Machine-learning estimates, not calculations

Crystal, Theory, Remark, Result
Gd2BiO2(001)/Au(100) junction, ML-r²SCAN+rVV10, -, interface separation energy 2.73 J/m2
TiN(100)/Sc2C(0001) junction, ML-r²SCAN+rVV10, -, interface separation energy 2.39 J/m2
CrB4(101)/Ni3N(0001) junction, ML-r²SCAN+rVV10, -, interface separation energy 4.28 J/m2
Ag(111)/Sr3SnO(110) junction, ML-r²SCAN+rVV10, -, interface separation energy 0.98 J/m2
Ra(110)/TiRu(111) junction, ML-r²SCAN+rVV10, -, interface separation energy 2.06 J/m2
P63/mmc Tb(0001) on P-3m1 Ta2C(01-11), ML-r²SCAN+rVV10, -, interface separation energy 3.11 J/m2
Ba3V2O8(01-12)/Mg2Si(110) junction, ML-r²SCAN+rVV10, -, interface separation energy 0.78 J/m2
P21/m TaSe3(10-1) on I4/mmm Ba2PbO4(112), ML-r²SCAN+rVV10, this method failed a lab check: work of separation, interface separation energy 0.4 J/m2
Ir2P(110)/YP(100) junction, ML-r²SCAN+rVV10, -, interface separation energy 2.05 J/m2
Im-3m K(110) on P63/mmc InGaO3(0001), ML-r²SCAN+rVV10, this method failed a lab check: work of separation, interface separation energy 1.65 J/m2
Im-3m Ir3Ge7(110) on R-3m KNdS2(0001), ML-r²SCAN+rVV10, this method failed a lab check: work of separation, interface separation energy 0.44 J/m2
ZnTe(111)B/Mg2Ge(111) junction, ML-r²SCAN+rVV10, -, interface separation energy 1 J/m2
Pnma IrSi(010) on Immm Rb2PtS2(011), ML-r²SCAN+rVV10, this method failed a lab check: work of separation, interface separation energy 0.63 J/m2
LaTe(100)/MgCl2(0001) junction, ML-r²SCAN+rVV10, this method failed a lab check: work of separation, interface separation energy 0.23 J/m2
C2/c Pd5B2(100) on P3221 SiO2(10-10), ML-r²SCAN+rVV10, this method failed a lab check: work of separation, interface separation energy 2.75 J/m2
HfSiO4(101)–Ce(111) interface, ML-r²SCAN+rVV10, this method failed a lab check: a work of adhesion's change between two substrates, work of interfacial separation per unit area 2.08 J/m2
SrS2(001)/PrOCl(001) junction, ML-r²SCAN+rVV10, -, interface separation energy 0.35 J/m2
V3Sn(100)/CoGa(111) junction, ML-r²SCAN+rVV10, -, interface separation energy 4.57 J/m2
PtSi(011)/ZrTe(10-11) junction, ML-r²SCAN+rVV10, -, interface separation energy 2.47 J/m2
Fm-3m YH2(110) on R3m Sb2TeSe2(0001), ML-r²SCAN+rVV10, this method failed a lab check: work of separation, interface separation energy 1 J/m2
Fm-3m TiN(100) on Pbam Ti9Se2(010), ML-r²SCAN+rVV10, -, interface separation energy 2.07 J/m2
Fm-3m Pt(100) on P63/mmc Cd(10-11), ML-r²SCAN+rVV10, -, interface separation energy 3.81 J/m2
TaC(100)/Fe(100) junction, ML-r²SCAN+rVV10, -, interface separation energy 3.05 J/m2
GaAs(110)/Cu3NbSe4(110) junction, ML-r²SCAN+rVV10, -, interface separation energy 0.8 J/m2